The ML-estimated fundamental gap of CuWS4 at room temperature is 1.78 eV.
Keep in mind that the ML-estimated formation enthalpy of GeHg is 0.15 eV/atom.